Estimated by a model fitted to DFT

TiRu(110) [Pm-3m] grown on ZrSi(111) [Cmcm] / surrogate r²SCAN+rVV10 / work of separation per unit area 3.7 J/m^2